Estimated by a model fitted to DFT

With ML-predicted HSE06, we obtain for the zinc–lanthanum complex (Zn<sub>Si</sub>–La<sub>C</sub>) in 4H-SiC [P6<sub>3</sub>mc, #186] a pair binding energy (p-type limit, E<sub>F</sub> = E<sub>v</sub>, > 0 is attractive) of 2.93 eV.